Output of a DFT surrogate.

When Ca₄Ag₃Mg (space group #123) is calculated with ML-DFT (r2SCAN), the interband ε2 (0.75 eV) is 9.1. When Sc₃AgIn₂ (space group #123) is calculated with ML-DFT (r2SCAN), the interband ε2 (0.75 eV) is 32.3. When Sc₂PtSi (space group #11) is calculated with ML-DFT (r2SCAN), the interband ε2 (0.75 eV) is 34.6. When In2Ga2Zn (space group Pm-3n) is calculated with ML-DFT (r2SCAN), the interband ε2 (0.75 eV) is 121. When MnNb₃In₂Co₆ (space group #65) is calculated with ML-DFT (r2SCAN), the interband ε2 (0.75 eV) is 22.5. We ran ML-DFT (r2SCAN) on Pd8Pt2In (space group C2/m) and found that its interband ε2 (0.75 eV) is 79. We ran ML-DFT (r2SCAN) on La₅MgSn₂ (space group #55) and found that its interband ε2 (0.75 eV) is 45.1. We ran ML-DFT (r2SCAN) on Zr4InAlC2 (space group P-6m2) and found that its interband ε2 (0.75 eV) is 24.3. We ran ML-DFT (r2SCAN) on Li₄SB₃ (space group #194) and found that its interband ε2 (0.75 eV) is 3.21. We ran ML-DFT (r2SCAN) on Y₁₂Al₅NiGePd₅ (space group #65) and found that its interband ε2 (0.75 eV) is 41.4. We ran ML-DFT (r2SCAN) on B₅In (space group #189) and found that its interband ε2 (0.75 eV) is 15.8. When YFe₂Te₄ (space group #166) is calculated with ML-DFT (r2SCAN), the interband ε2 (0.75 eV) is 9.7. We ran ML-DFT (r2SCAN) on Pd₈CuGa₂ (space group #12) and found that its interband ε2 (0.75 eV) is 52. When SrMg₂Sc₂ZnGaIr (space group #59) is calculated with ML-DFT (r2SCAN), the interband ε2 (0.75 eV) is 38.0. When SrMg₂ZnSi (space group #107) is calculated with ML-DFT (r2SCAN), the interband ε2 (0.75 eV) is 7.6. When CoRuP₄ (space group #10) is calculated with ML-DFT (r2SCAN), the interband ε2 (0.75 eV) is 3.43. When CaCuAl₂ (space group #180) is calculated with ML-DFT (r2SCAN), the interband ε2 (0.75 eV) is 41.2. We ran ML-r2SCAN+rVV10 on Sn₅GeS₆ (space group #12) and found that its interband ε2 (0.75 eV) is 12.9. We ran ML-DFT (r2SCAN) on TbCe₃Co₄H₂₀ (space group #47) and found that its interband ε2 (0.75 eV) is 8.4. We ran ML-DFT (r2SCAN) on Ta₄Ga₅ (space group #11) and found that its interband ε2 (0.75 eV) is 40.3. When NbNiPd₂ (space group #123) is calculated with ML-DFT (r2SCAN), the interband ε2 (0.75 eV) is 31.0. When VCo₄Pt (space group #216) is calculated with ML-DFT (r2SCAN), the interband ε2 (0.75 eV) is 80. We ran ML-DFT (r2SCAN) on Zn₂Ge (space group #141) and found that its interband ε2 (0.75 eV) is 41.7. When V6MoRh (space group Cmmm) is calculated with ML-DFT (r2SCAN), the interband ε2 (0.75 eV) is 73. We ran ML-DFT (r2SCAN) on LiTiMnSnGe2 (space group P4/mmm) and found that its interband ε2 (0.75 eV) is 34.8. When SrPdAsO₆ (space group #149) is calculated with ML-DFT (r2SCAN), the interband ε2 (0.75 eV) is 5.1. We ran ML-DFT (r2SCAN) on Ti₂CuAuSi₂ (space group #115) and found that its interband ε2 (0.75 eV) is 37.6. We ran ML-DFT (r2SCAN) on Zr₄GaAsN₂ (space group #187) and found that its interband ε2 (0.75 eV) is 40.3. When MnZn2Al (space group I4/mmm) is calculated with ML-DFT (r2SCAN), the interband ε2 (0.75 eV) is 24.2. We ran ML-DFT (r2SCAN) on TaNb₆Mo₂ (space group #12) and found that its interband ε2 (0.75 eV) is 44.8. When La₂CuAg₃ (space group #25) is calculated with ML-DFT (r2SCAN), the interband ε2 (0.75 eV) is 55. We ran ML-DFT (r2SCAN) on Sr₂LiAc₃Cu₄Si₈Rh₃ (space group #187) and found that its interband ε2 (0.75 eV) is 36.3.